Approximate values from a learned model (not calculations).

crystal & space group & case & method & work function [eV] \\
\hline
Pt$_2$LaSb$_2$ & P2$_1$/m, No. 11 & (010) slab & ML-r²SCAN & 4.07 \\